Properties predicted by machine learning for materials that may not exist (not first-principles results):

Formula  Symmetry  Method  Volume-normalised absorption cross-section of a small spherical particle in water over 400–700 nm [μm²/μm³]
triclinic La9Y18Al14Pd6  P-1  ML-r2SCAN  19
hexagonal CaMgBiN  P63mc  ML-r2SCAN  24
monoclinic CaY2ZnNiPd2  P21/m  ML-r2SCAN  22
tetragonal Ta2Cr5B2S8  I-4m2  ML-r2SCAN+rVV10  12
orthorhombic LaCo2Ga5  Immm  ML-r2SCAN  14
Mg3Pt4In  I4/mmm  ML-r2SCAN  19
Sc3Se2S2  C2/m  ML-r2SCAN+rVV10  4.3
SrYMg2Al5Ag4  Amm2  ML-r2SCAN  14
trigonal FeNi6Pd2Ru2Rh4  P3m1  ML-r2SCAN  9
hexagonal Y8PtSe4Te3  P-6  ML-r2SCAN  20
cubic AlSi7  P-43m  ML-r2SCAN  4.5
Ti3Rh2Ga  Cmmm  ML-r2SCAN  13
orthorhombic Ti2Cr  Cmcm  ML-r2SCAN  12
hexagonal Pd6Zr2B  P-62m  ML-r2SCAN  10
orthorhombic BaScIn4FePd  Immm  ML-r2SCAN  16
rhombohedral ThIrAl2  R-3m  ML-r2SCAN  16
tetragonal Rh2ZnPt  P4/mmm  ML-r2SCAN  13
rhombohedral InGaCuS4  R-3m  ML-r2SCAN+rVV10  3.9
monoclinic Ba2Au3Ge  Cm  ML-r2SCAN  21
tetragonal Mg3TiRh4  P4/mmm  ML-r2SCAN  15
tetragonal Y2Ni9Zn  P4/mmm  ML-r2SCAN  15
hexagonal Hf5Zr3Ti  P-62m  ML-r2SCAN  12
Mg5V2InSi2Mo5  C2  ML-r2SCAN  11
orthorhombic AgBi2F11  Ibam  ML-r2SCAN  13
tetragonal Ba2MgTa3Nb3Sn6Au3  P-4m2  ML-r2SCAN  13
tetragonal ZrFe14Al  P4/mmm  ML-r2SCAN  14
orthorhombic Ca4Al2Zn7Si3Ge3Ir7  Amm2  ML-r2SCAN  18
hexagonal Y3U3Sb2Se6  P-6m2  ML-r2SCAN+rVV10  11
La3Y2Al13Pd  Fm-3m  ML-r2SCAN  12
Mg15Fe6Cu18Pd5Au4  C2/m  ML-r2SCAN  20
tetragonal MnPdAu2  P4/mmm  ML-r2SCAN  16
monoclinic Ni12Pt2P7  P2/m  ML-r2SCAN  18